Machine-learning estimates, not calculations

Crystal & System & Theory & Remark & Result \\
\hline
α-Al2O3 & P on Al moving with a neighbouring V_Al [-3] & ML-HSE06 & - & diffusion barrier 2.61 eV \\
m-ZrO2 & I at a site normally held by O directly beside an interstitial Na atom & ML-predicted HSE06 & shallow levels aren't counted & +5/+4 charge-state transition energy above the VBM 0.11 eV \\